Machine-learning estimates for materials that may not exist

According to an ML model of the study of adsorption in HSE06 (starting from r2SCAN's structures), the (130) surface plane of CdZnGe2P4 (space group I-4) has an adsorption energy of CO by HSE06 of -0.37 eV.
According to ML-r²SCAN, the (001) surface plane of Rh3Sb2S2 (space group C2/m) has an adsorption energy of OH by r2SCAN of 0.25 eV.